formula & space group & functional & result \\
\hline
Ti3Mn3GeSi2 & P-62m & ML-r2SCAN & energy of formation -0.61 eV/atom \\
film of Ba₂ZnAs₂(010) [Ibam] on GaP(111)B [F4̄3m], fit 2 & - & ML-r2SCAN+rVV10 with HSE06 band edges & valence offset (film less substrate) 0.18 eV \\